Estimates for ideal, clean interfaces

Fm-3m ZrB12(111) on Pnma YCrO3(110); estimated r2SCAN+rVV10 (remark: this method failed a lab check: work of separation); work of separation: 1.9 J/m²
Fm-3m Rh(110) on P3221 SiO2(10-11); estimated r2SCAN+rVV10 (remark: this method failed a lab check: work of separation); work of separation: 2.3 J/m²
hexagonal close-packed Os(10-11) on top of corundum-type Cr2O3(10-11); estimated r2SCAN+rVV10 (remark: this method failed a lab check: work of separation); work of separation: 2.5 J/m²
Pm-3m YPt3(100) on Pnma Ca2SiO4(100); estimated r2SCAN+rVV10 (remark: this method failed a lab check: work of separation); work of separation: 1 J/m²
full-Heusler Co2FeAl(110) on top of cubic Tl2PtCl6(110); estimated r2SCAN+rVV10 (remark: this method failed a lab check: work of separation); work of separation: 1.3 J/m²
Tl(0001)–MgTiO3(0001) (ilmenite structure) interface; estimated r2SCAN+rVV10 (remark: this method failed a lab check: a work of adhesion's change between two substrates); work of separation: 0.7 J/m²
tetragonal Zr3Te(100) on top of cubic LaPt2(100); estimated r2SCAN+rVV10; work of separation: 3.1 J/m²
F-43m CdTe(110) on P21/c LaTaO4(001); estimated r2SCAN+rVV10; work of separation: 0.4 J/m²
cubic Laves phase LuIr2(111) on top of orthorhombic ZrSi(010); estimated r2SCAN+rVV10; work of separation: 4.2 J/m²
orthorhombic PtGe(011) on top of cubic MgS(100); estimated r2SCAN+rVV10 (remark: this method failed a lab check: work of separation); work of separation: 0.5 J/m²
L12 ThRh3(111) on top of tetragonal TeO2(100); estimated r2SCAN+rVV10 (remark: this method failed a lab check: work of separation); work of separation: 2.5 J/m²
tetragonal Ta3B2(100) on top of B1 LiF(100); estimated r2SCAN+rVV10 (remark: this method failed a lab check: work of separation); work of separation: 0.7 J/m²